# Output of a DFT surrogate for materials that may not exist

Be6AlVSnS9 in P-1, (01-1) surface, from the bulk band edges | ML-r²SCAN | ionization potential 5.0 eV
NbCoGe in P4122 | ML-r²SCAN | bulk modulus 205 GPa
monoclinic O17P2W4 in No. 10 | ML-r²SCAN | shear modulus 56 GPa
tetragonal BiO3Y in No. 99 | ML-r²SCAN | hole mass 1.1 m_e